Estimates from a network trained on simulations for real and hypothetical materials (not calculations).

| Crystal | Theory | Remark | Schottky barrier to the valence band [eV] |
|---|---|---|---|
| hexagonal NbSe2(0001) on cubic PbSe(111) | ML-r2SCAN+rVV10 with HSE06 band edges | this method failed a lab check | -0.19 |
| cubic SrTl(111) on brownmillerite Ca2Al2O5(010) | ML-r2SCAN+rVV10 with HSE06 band edges | this method failed a lab check | 4.17 |